Surrogate-model predictions

Task: estimate the surrogate r2SCAN+rVV10 result for I-42d MgSiAs2(001) on P3121 Te(10-10).
Answer: work of separation 0.9 J/m²

Task: estimate the surrogate r2SCAN+rVV10 result for ScPd3(111) deposited on Ba5Nb4O15(0001) (remark: this method failed a lab check: work of separation).
Answer: work of separation 1.3 J/m²

Q: What does surrogate r2SCAN+rVV10 give for Ir2P(100) deposited on PtS(101) (remark: this method failed a lab check: work of separation)?
A: The work of separation is 2.5 J/m².

Task: estimate the surrogate r2SCAN+rVV10 result for Sb2Te(0001) deposited on Ni3Se2(01-12).
Answer: work of separation 0.3 J/m²

Q: What does surrogate r2SCAN+rVV10 give for WN(10-10) deposited on TaB(111)?
A: The work of separation is 3 J/m².

Task: estimate the surrogate r2SCAN+rVV10 result for TaB(001) deposited on SrSb2O6(10-11) (remark: this method failed a lab check: work of separation).
Answer: work of separation 3 J/m²

Q: What does surrogate r2SCAN+rVV10 give for Ti3InN(100) deposited on LaSeF(10-10) (remark: this method failed a lab check: work of separation)?
A: The work of separation is 0.8 J/m².

Q: What does surrogate r2SCAN+rVV10 give for Th(110) deposited on K2PtS2(011) (remark: this method failed a lab check: work of separation)?
A: The work of separation is 0.8 J/m².

Task: estimate the surrogate r2SCAN+rVV10 result for Nb4O5(100) deposited on AgTaF6(001) (remark: this method failed a lab check: work of separation).
Answer: work of separation 1.7 J/m²

Q: What does surrogate r2SCAN+rVV10 give for Ta(110) deposited on MoSi2(110)?
A: The work of separation is 4.9 J/m².

Task: estimate the surrogate r2SCAN+rVV10 result for P63/mcm Hf5Ge3(10-10) on F-43m InSb(110) (remark: this method failed a lab check: work of separation).
Answer: work of separation 2 J/m²

Q: What does surrogate r2SCAN+rVV10 give for CaBr2(100) deposited on Y2SiO5(10-1)?
A: The work of separation is 0.8 J/m².

Task: estimate the surrogate r2SCAN+rVV10 result for I4/mcm CuAl2(211) on Pnnm CaCl2(110) (remark: this method failed a lab check: work of separation).
Answer: work of separation 0.4 J/m²

Task: estimate the surrogate r2SCAN+rVV10 result for NbRu(111) deposited on TlF(100) (remark: this method failed a lab check: work of separation).
Answer: work of separation 1.2 J/m²

Task: estimate the surrogate r2SCAN+rVV10 result for ilmenite-type CaSnO3(10-14) deposited on Bi2Al4O9(100).
Answer: work of separation 0.5 J/m²

Task: estimate the surrogate r2SCAN+rVV10 result for NaScO2(10-14) deposited on HgCdTe2(100) [zincblende (110)].
Answer: work of separation 0.4 J/m²

Task: estimate the surrogate r2SCAN+rVV10 result for Re(0001) on Li3PO4(110) (lithiophosphate structure) (remark: this method failed a lab check: a work of adhesion's change between two substrates).
Answer: work of separation 0.7 J/m²

Q: What does surrogate r2SCAN+rVV10 give for K(110) on SrMoO3(110) (remark: this method has passed no lab check, and failed one on pairs that react)?
A: The work of separation is 0.6 J/m².

Q: What does surrogate r2SCAN+rVV10 give for Pt3Si(10-1) deposited on Fe4N(110)?
A: The work of separation is 4.5 J/m².

Q: What does surrogate r2SCAN+rVV10 give for Nb2C(100) deposited on CaTi2O4(010)?
A: The work of separation is 2.8 J/m².

Q: What does surrogate r2SCAN+rVV10 give for MnTe(0001) deposited on InP(110)?
A: The work of separation is 0.4 J/m².

Task: estimate the surrogate r2SCAN+rVV10 result for NbAs(103) deposited on CoGe(001).
Answer: work of separation 2.7 J/m²

Task: estimate the surrogate r2SCAN+rVV10 result for CaAgAs(0001) deposited on LuVO4(100).
Answer: work of separation 1 J/m²

Task: estimate the surrogate r2SCAN+rVV10 result for LaRu2(111) deposited on CaMg2N2(0001) (remark: this method failed a lab check: work of separation).
Answer: work of separation 1.4 J/m²

Q: What does surrogate r2SCAN+rVV10 give for Pt3Te4(0001) deposited on NdNbO4(22-1) (remark: this method failed a lab check: work of separation)?
A: The work of separation is 0.5 J/m².

Q: What does surrogate r2SCAN+rVV10 give for Pb(001) on Sn-terminated Ti2SnC(0001) (remark: this method has passed no lab check, and failed one on pairs that react)?
A: The work of separation is 1.1 J/m².

Task: estimate the surrogate r2SCAN+rVV10 result for CoSn2(110) deposited on HoTl(111).
Answer: work of separation 2.6 J/m²

Q: What does surrogate r2SCAN+rVV10 give for CrB(010) deposited on NbAs(103)?
A: The work of separation is 3.7 J/m².

Task: estimate the surrogate r2SCAN+rVV10 result for Ti3InN(110) deposited on PbSe(100) (remark: this method failed a lab check: work of separation).
Answer: work of separation 2.6 J/m²

Q: What does surrogate r2SCAN+rVV10 give for K2PtS2(001) deposited on Li2Se(110)?
A: The work of separation is 0.5 J/m².

Q: What does surrogate r2SCAN+rVV10 give for Li(100) deposited on ZrNi3(10-10)?
A: The work of separation is 2.2 J/m².

Q: What does surrogate r2SCAN+rVV10 give for Ta5Si3(110) deposited on SrHg(110)?
A: The work of separation is 2.1 J/m².